Ba2AlAs2F (space group Ibam); ML-HSE06+D3; estimated VBM–CBM gap 1.56 eV
SnPdSrGe2 (space group I4mm); ML-HSE06 hybrid DFT; estimated VBM–CBM gap 0.00 eV
double perovskite NbErSr2O6; ML-HSE06 hybrid DFT (remark: 4f levels left out); estimated VBM–CBM gap 4.88 eV
IrRuZr6 (space group I4/mmm); ML-HSE06 hybrid DFT; estimated VBM–CBM gap 0.00 eV
W2ULi2O10 (space group Pnma); ML-HSE06 hybrid DFT; estimated VBM–CBM gap 4.04 eV
HfSrS3 (space group P4/mbm); ML-HSE06 hybrid DFT; estimated VBM–CBM gap 1.62 eV
ordered Mg0.75Cd0.125Zn0.125O (space group P4/mmm); ML-HSE06 hybrid DFT; estimated VBM–CBM gap 3.12 eV
ordered BiGa2Te0.125S3.875 (space group P1); ML-DD-RSH-CAM with spin-orbit coupling; estimated VBM–CBM gap 2.52 eV
ScFe2Sb3 (space group P63/mmc); ML-HSE06 hybrid DFT; estimated VBM–CBM gap 0.00 eV
SrSe2O4(AsO4)2 (space group P21/c); ML-HSE06 hybrid DFT; estimated VBM–CBM gap 4.74 eV
Al4Si3O12 (space group I-42d); ML-HSE06 hybrid DFT; estimated VBM–CBM gap 7.07 eV
W2Nb2O11 (space group Imm2); ML-DD-r2SCANH with spin-orbit coupling; estimated VBM–CBM gap 3.77 eV
CrOSe (space group P-1); ML-HSE06 hybrid DFT; estimated VBM–CBM gap 0.00 eV
FeRh3O6 (space group R3); ML-HSE06 hybrid DFT; estimated VBM–CBM gap 2.40 eV
RaIn2Te4 (space group I422); ML-HSE06 hybrid DFT; estimated VBM–CBM gap 1.64 eV
K4Np2Ge2Bi2Pb2S13 (space group P-1); ML-HSE06 hybrid DFT; estimated VBM–CBM gap 2.25 eV